ML-r²SCAN gives monoclinic AlGeN3Zn [P21] a bulk elastic modulus of 196 GPa.

ML-GGA-PBEsol gives Ba3Hf10Al6Si3Ru3 [F-43m] a bulk elastic modulus of 98 GPa.

ML-r²SCAN+U gives monoclinic CoLaO5Sr2 [P21/m] a bulk elastic modulus of 100 GPa.

ML-r²SCAN predicts that monoclinic Cu3IrO5 [P2/m] has a bulk elastic modulus of 152 GPa.

ML-r²SCAN+rVV10 predicts that orthorhombic Bi2IrO7 [Cmmm] has a bulk elastic modulus of 145 GPa.

ML-r²SCAN gives Nb2ZnB6 [P-62c] a bulk elastic modulus of 240 GPa.

ML-r²SCAN+rVV10 gives Y3ThSb4 [Cmmm] a bulk elastic modulus of 71 GPa.

ML-r²SCAN predicts that orthorhombic Mn5Nb6Ru [Immm] has a bulk elastic modulus of 233 GPa.

ML-r²SCAN predicts that monoclinic Mg2MoS4 [Pc] has a bulk elastic modulus of 71 GPa.

ML-r²SCAN predicts that tetragonal Ag4AlCd3 [P4/mmm] has a bulk elastic modulus of 91 GPa.

ML-r²SCAN gives Y3NiIr [C2/m] a bulk elastic modulus of 73 GPa.

ML-r²SCAN+rVV10 predicts that monoclinic Br6Cl9Cs5Zn5 [Cm] has a bulk elastic modulus of 14.1 GPa.

ML-r²SCAN predicts that Ba7Pd(BO3)6 [R-3] has a bulk elastic modulus of 71 GPa.

ML-r²SCAN gives orthorhombic Cu5Si2 [Pmmn] a bulk elastic modulus of 154 GPa.

ML-r²SCAN predicts that monoclinic S12ScY7 [C2/c] has a bulk elastic modulus of 66 GPa.

ML-r²SCAN gives rhombohedral CCa2F [R-3m] a bulk elastic modulus of 56 GPa.